Estimated by a model fitted to DFT

Formula; Space group; System; Functional; Remark; Result
monoclinic ZrO2; P21/c; Ge on Zr's site next to Te on O's site; ML-HSE06; shallow levels aren't counted; transition level above valence band (+2/0) 1.94 eV
bixbyite In2O3; Ia-3; first-neighbour pair formed by Be on the In sublattice and a single Ge atom replacing In; ML-predicted HSE06; shallow levels aren't counted; transition level above valence band (+1/0) 0.96 eV